{"compound": "Sr₂GeSe₄(010) covered by MnIr(110), fit 3", "method": "ML-r²SCAN+rVV10", "remark": "this method failed a lab check", "work per unit area to separate the interface into two free surfaces [J/m^2]": 1.5}
{"compound": "cubic GeTe(100) covered by Sm₂O₂S(0001)", "method": "ML-r²SCAN+rVV10", "remark": "this method failed a lab check", "work per unit area to separate the interface into two free surfaces [J/m^2]": 0.5}
{"compound": "Si(100) covered by NiSi₃P₄(102), fit 2", "method": "ML-r²SCAN+rVV10", "remark": "this method failed a lab check", "work per unit area to separate the interface into two free surfaces [J/m^2]": 1.9}
{"compound": "TlSbTe₂(101̄4) covered by InP(110)", "method": "ML-r²SCAN+rVV10", "remark": "this method failed a lab check", "work per unit area to separate the interface into two free surfaces [J/m^2]": 0.6}
{"compound": "CuInSe₂(101) covered by Au(100)", "method": "ML-r²SCAN+rVV10", "remark": "this method failed a lab check", "work per unit area to separate the interface into two free surfaces [J/m^2]": 1.1}
{"compound": "GaS(0001) covered by BaF₂(111)", "method": "ML-r²SCAN+rVV10", "remark": "this method failed a lab check", "work per unit area to separate the interface into two free surfaces [J/m^2]": 0.2}
{"compound": "Sr₂Sn(001) covered by In(110)", "method": "ML-r²SCAN+rVV10", "remark": "this method failed a lab check", "work per unit area to separate the interface into two free surfaces [J/m^2]": 1.2}
{"compound": "TiN(100) covered by cubic ZrO₂(111)", "method": "ML-r²SCAN+rVV10", "remark": "this method failed a lab check", "work per unit area to separate the interface into two free surfaces [J/m^2]": 1.4}
{"compound": "SrCaSi(100) covered by NaBr(100)", "method": "ML-r²SCAN+rVV10", "remark": "this method failed a lab check", "work per unit area to separate the interface into two free surfaces [J/m^2]": 0.4}
{"compound": "Sr₄As₂O(001) covered by PbTe(110)", "method": "ML-r²SCAN+rVV10", "remark": "this method failed a lab check", "work per unit area to separate the interface into two free surfaces [J/m^2]": 0.7}
{"compound": "CuFeO₂(011̄2) covered by CdSiAs₂(110)", "method": "ML-r²SCAN+rVV10", "remark": "this method failed a lab check", "work per unit area to separate the interface into two free surfaces [J/m^2]": 0.9}
{"compound": "Ga₂AsP(001) [zincblende (100)] covered by ThN(100)", "method": "ML-r²SCAN+rVV10", "remark": "this method failed a lab check", "work per unit area to separate the interface into two free surfaces [J/m^2]": 1.9}
{"compound": "P63/mcm Ti5Si3(10-10) on R-3m RbErO2(0001)", "method": "ML-r²SCAN+rVV10", "remark": "this method failed a lab check", "work per unit area to separate the interface into two free surfaces [J/m^2]": 0.3}
{"compound": "SrTe(100) covered by TiRu(110)", "method": "ML-r²SCAN+rVV10", "remark": "this method failed a lab check", "work per unit area to separate the interface into two free surfaces [J/m^2]": 1.3}
{"compound": "Fd-3m ScNi2(111) on C2/m TaTe2(20-1)", "method": "ML-r²SCAN+rVV10", "remark": "this method failed a lab check", "work per unit area to separate the interface into two free surfaces [J/m^2]": 1.9}
{"compound": "TiRe(100) covered by TaRuSb(110)", "method": "ML-r²SCAN+rVV10", "remark": "this method failed a lab check", "work per unit area to separate the interface into two free surfaces [J/m^2]": 4.7}
{"compound": "BaAgP(101̄2) covered by Cu₃Sn(100), fit 4", "method": "ML-r²SCAN+rVV10", "remark": "this method failed a lab check", "work per unit area to separate the interface into two free surfaces [J/m^2]": 1.4}
{"compound": "SnO₂(100) covered by Cu(111)", "method": "ML-r²SCAN+rVV10", "remark": "this method failed a lab check", "work per unit area to separate the interface into two free surfaces [J/m^2]": 1.5}
{"compound": "cubic ZnS(100) covered by HfSe₃(001)", "method": "ML-r²SCAN+rVV10", "remark": "this method failed a lab check", "work per unit area to separate the interface into two free surfaces [J/m^2]": 0.3}
{"compound": "CuGaTe₂(110) covered by ZrSiSe(001)", "method": "ML-r²SCAN+rVV10", "remark": "this method failed a lab check", "work per unit area to separate the interface into two free surfaces [J/m^2]": 0.2}
{"compound": "LiTaO₃(112̄0) covered by Pt₃Te₄(0001)", "method": "ML-r²SCAN+rVV10", "remark": "this method failed a lab check", "work per unit area to separate the interface into two free surfaces [J/m^2]": 0.4}
{"compound": "VN(100) covered by Ti₄O₅(100), fit 2", "method": "ML-r²SCAN+rVV10", "remark": "this method failed a lab check", "work per unit area to separate the interface into two free surfaces [J/m^2]": 2.5}
{"compound": "Tm₂O₃(110) covered by ThNiSn(110)", "method": "ML-r²SCAN+rVV10", "remark": "this method failed a lab check", "work per unit area to separate the interface into two free surfaces [J/m^2]": 1.5}
{"compound": "Ti₄O₅(001) covered by Sn(100)", "method": "ML-r²SCAN+rVV10", "remark": "this method failed a lab check", "work per unit area to separate the interface into two free surfaces [J/m^2]": 1.3}
{"compound": "AgIn₅Se₈(001) covered by Ni₃Si(100)", "method": "ML-r²SCAN+rVV10", "remark": "this method failed a lab check", "work per unit area to separate the interface into two free surfaces [J/m^2]": 2.2}
{"compound": "Pm-3m PrHg(111) on I4/mmm Sr4As2O(001)", "method": "ML-r²SCAN+rVV10", "remark": "this method failed a lab check", "work per unit area to separate the interface into two free surfaces [J/m^2]": 1.1}
{"compound": "Al₄SiC₄(101̄0) covered by WSe₂(0001)", "method": "ML-r²SCAN+rVV10", "remark": "this method failed a lab check", "work per unit area to separate the interface into two free surfaces [J/m^2]": 0.6}
{"compound": "MgAl₂O₄(100) covered by KF(100)", "method": "ML-r²SCAN+rVV10", "remark": "this method failed a lab check", "work per unit area to separate the interface into two free surfaces [J/m^2]": 1.0}
{"compound": "Fm-3m Co2MnSi(110) on I-43d Cu15Si4(110), fit 4", "method": "ML-r²SCAN+rVV10", "remark": "this method failed a lab check", "work per unit area to separate the interface into two free surfaces [J/m^2]": 3.4}
{"compound": "Fm-3m Au(100) on Fm-3m VH2(111)", "method": "ML-r²SCAN+rVV10", "remark": "this method failed a lab check", "work per unit area to separate the interface into two free surfaces [J/m^2]": 2.0}
{"compound": "RuSb₂(010) covered by InVO₄(011)", "method": "ML-r²SCAN+rVV10", "remark": "this method failed a lab check", "work per unit area to separate the interface into two free surfaces [J/m^2]": 0.8}
{"compound": "Pm-3m KMgF3(110) on P21/c La2Si2O7(011)", "method": "ML-r²SCAN+rVV10", "remark": "this method failed a lab check", "work per unit area to separate the interface into two free surfaces [J/m^2]": 0.8}